Learned estimates of DFT results for known or invented materials (not calculations)

ML-DFT (r2SCAN) run on amorphous Ge51Hf33Bi9Ti7 oxide (remark: a learned potential made the glass) finished: ε(0) = 12.2
ML-DFT (r2SCAN) run on amorphous NiSe (atomic ratio Ni:Se = 5:95) (remark: a learned potential made the glass) finished: ε(0) = 8.7
ML-DFT (r2SCAN) run on amorphous Ge–Al–O (21.4 at.% Ge, 14.3 at.% Al and 64.3 at.% O) (remark: a learned potential made the glass) finished: ε(0) = 7.5
ML-DFT (r2SCAN) run on amorphous ZrBCH (atomic ratio Zr:B:C:H = 20:33:21:26, mass density 1.914 g cm⁻³) (remark: a learned potential made the glass) finished: ε(0) = 14.2
ML-DFT (r2SCAN) run on amorphous Ba–Y–Si–O (21.9 at.% Ba, 13.7 at.% Y, 7.3 at.% Si and 57.1 at.% O) (remark: a learned potential made the glass) finished: ε(0) = 15.4
ML-DFT (r2SCAN) run on amorphous In43Sr30Ta27 oxide (remark: a learned potential made the glass) finished: ε(0) = 15.9
ML-DFT (r2SCAN) run on amorphous B62Si27P11 oxide (remark: a learned potential made the glass) finished: ε(0) = 3.71
ML-DFT (r2SCAN) run on amorphous GeTeSe (atomic ratio Ge:Te:Se = 16:39:45) (remark: a learned potential made the glass) finished: ε(0) = 16.1
ML-DFT (r2SCAN) run on amorphous Si–Al–Zr–O (24.8 at.% Si, 6.5 at.% Al, 3.1 at.% Zr and 65.6 at.% O) (remark: a learned potential made the glass) finished: ε(0) = 5.01
ML-DFT (r2SCAN) run on amorphous Hf–Ge–Al–O (31.44 at.% Hf, 1.34 at.% Ge, 0.67 at.% Al and 66.56 at.% O) (remark: a learned potential made the glass) finished: ε(0) = 18.5
ML-DFT (r2SCAN) run on amorphous Al–Y–Si–O–N (18.2 at.% Al, 17 at.% Y, 5.2 at.% Si, 52.5 at.% O and 7.2 at.% N) (remark: a learned potential made the glass) finished: ε(0) = 12.6
ML-DFT (r2SCAN) run on amorphous Si–K–Al–B–O (20.4 at.% Si, 18.7 at.% K, 3 at.% Al, 1.3 at.% B and 56.6 at.% O) (remark: a learned potential made the glass) finished: ε(0) = 6.14
ML-DFT (r2SCAN) run on amorphous AsSeS (atomic ratio As:Se:S = 30:67:3) (remark: a learned potential made the glass) finished: ε(0) = 10.3
ML-DFT (r2SCAN) run on amorphous Si–Al–O–N (26.8 at.% Si, 12.1 at.% Al, 39.7 at.% O and 21.4 at.% N) (remark: a learned potential made the glass) finished: ε(0) = 6.76
ML-DFT (r2SCAN) run on amorphous Hf54Y36Sr10 oxynitride with 39% N (remark: a learned potential made the glass) finished: ε(0) = 20.5
ML-DFT (r2SCAN) run on amorphous Sn–Si–Zn–O (25.6 at.% Sn, 6.1 at.% Si, 2.4 at.% Zn and 65.9 at.% O) (remark: a learned potential made the glass) finished: ε(0) = 12.7
ML-DFT (r2SCAN) run on amorphous Si–Al–O–N (32.8 at.% Si, 4.5 at.% Al, 43.9 at.% O and 18.8 at.% N) (remark: a learned potential made the glass) finished: ε(0) = 5.55
ML-DFT (r2SCAN) run on amorphous Ti34Hf29Al20Si17 oxide (remark: a learned potential made the glass) finished: ε(0) = 14.9
ML-DFT (r2SCAN) run on amorphous Hf–Al–O–N (22.6 at.% Hf, 18.5 at.% Al, 31.3 at.% O and 27.7 at.% N) (remark: a learned potential made the glass) finished: ε(0) = 17.7
ML-DFT (r2SCAN) run on amorphous Al–Si–B–O (30.1 at.% Al, 4.7 at.% Si, 4.3 at.% B and 60.9 at.% O) (remark: a learned potential made the glass) finished: ε(0) = 7.39
ML-DFT (r2SCAN) run on amorphous C21Ge29H50 at 2.004 g/cm³ (remark: a learned potential made the glass) finished: ε(0) = 8.7
ML-DFT (r2SCAN) run on amorphous Al–Ti–Nb–O (15.3 at.% Al, 12.9 at.% Ti, 6.6 at.% Nb and 65.2 at.% O) (remark: a learned potential made the glass) finished: ε(0) = 17.9
ML-DFT (r2SCAN) run on amorphous Zn–Ge–W–O (28.7 at.% Zn, 6.6 at.% Ge, 5.7 at.% W and 59 at.% O) (remark: a learned potential made the glass) finished: ε(0) = 12.5
ML-DFT (r2SCAN) run on amorphous Y–Ti–Ba–La–O (16.6 at.% Y, 10.3 at.% Ti, 7.5 at.% Ba, 5.1 at.% La and 60.6 at.% O) (remark: a learned potential made the glass) finished: ε(0) = 18.7